Surrogate-model predictions

[ML-HSE06] α-GaN, Be at an interstitial site next to a single S atom replacing N (remark: shallow levels aren't counted): location of ε(+3/+1) above the valence band edge = 2.82 eV
[estimated HSE06] cubic BN, nearest-neighbor pair of tungsten on the boron site and a molybdenum atom occupying a boron site (remark: shallow levels aren't counted): ε(+3/+2) referenced to the valence band edge = 1.64 eV
[ML-predicted HSE06] 4H-SiC, Zn_Si substitution beside a Co atom occupying a C site (remark: shallow levels aren't counted): (+2/+1) level measured from the valence band maximum = 0.28 eV
[surrogate HSE06] β-Ga2O3, As_O-Cl_i complex (remark: shallow levels aren't counted): ε(+6/+4) − E_V = 0.71 eV
[estimated HSE06] monoclinic HfO2, Te_O-W_Hf complex (remark: shallow levels aren't counted): ε(-1/-2) referenced to the valence band edge = 5.3 eV
[ML-estimated HSE06] zinc-blende ZnSe (F-43m), As on Se's site next to N on Se's site (remark: shallow levels aren't counted): 0/-2 level, VBM-referenced = 0.89 eV
[estimated HSE06] rhombohedral LaAlO3, K_Al-Na_i complex (remark: shallow levels aren't counted): +1/0 level, VBM-referenced = 1.28 eV
[ML-estimated HSE06] bixbyite Sc2O3, complex of substitutional Ga on the Sc sublattice and a Ni atom at an interstitial site (remark: shallow levels aren't counted): transition level for +3/+2 relative to the VBM = 0.83 eV
[surrogate HSE06] Hf0.5Zr0.5O2 in hafnia's polar orthorhombic form, with Hf and Zr in alternate (001) planes, K_i-O_i complex (remark: shallow levels aren't counted): transition level above valence band (+1/-1) = 2.05 eV
[surrogate HSE06] α-Al2O3, Cu_i interstitial next to interstitial O (remark: shallow levels aren't counted): (+1/0) level measured from the valence band maximum = 3.74 eV
[ML-predicted HSE06] alpha-quartz SiO2 (P3221), interstitial C next to interstitial Li (remark: shallow levels aren't counted): thermodynamic +2/+1 level above the valence band = 2.22 eV
[ML-predicted HSE06] ceria (CeO2) (Fm-3m), In_Ce-Sr_Ce complex (remark: shallow levels aren't counted): E(-1/-3) − E_VBM = 1.26 eV
[ML-HSE06] Si2N2O (Cmc21), interstitial chlorine beside tellurium substituting for oxygen (remark: shallow levels aren't counted): -1/-3 charge-state transition energy above the VBM = 6.32 eV
[ML-predicted HSE06] monoclinic ZrO2, Si on Zr's site next to interstitial Zr (remark: shallow levels aren't counted): transition level above valence band (-1/-2) = 4.94 eV
[ML-predicted HSE06] hexagonal La2O3, Si on the La site paired with Ta in place of one La atom (remark: shallow levels aren't counted): ε(-1/-3) above the valence band maximum = 5.08 eV
[surrogate HSE06] CuAu-I ordered InGaAs2, nearest-neighbor pair of a fluorine atom at an interstitial site and scandium replacing an indium atom, an ordered alloy (remark: shallow levels aren't counted): +1/-1 ionization level above the VBM = 0.14 eV